Estimates, from a fitted model

ML-estimated modulus of compression [gigapascals]
V0.97Ti0.03 | 162
YMn2C2 | 132
CsAu3 | 41.1
orthorhombic YOAs (Pnma) | 103
Se0.99S0.01OF2 | 12.2
K0.7Mg0.3NiF3 | 78
SbS2 | 29.3
NbSiO4 | 185
Fe(SbSe2)2 | 32.1
LaSeBr | 44.7
Al0.5BMo0.5 | 222
Ga2Se2.97S0.03 | 45.3
LaRhS (Pnma) | 102
GdP12Pt4 | 169
Zr2SiSe | 126
KCaMg2F7 | 69
Pr2Al2CoO7 | 167
Al2GeCo2O4 | 138
cubic Cs3ClSe (Pm-3m) | 15.0
Ag2W3N | 232
Cu2Sn2Tb | 84
Pt0.99Au0.01Cu1.88 | 189
Fe0.33Mn0.67 | 135
Ba2Ge3 | 37.6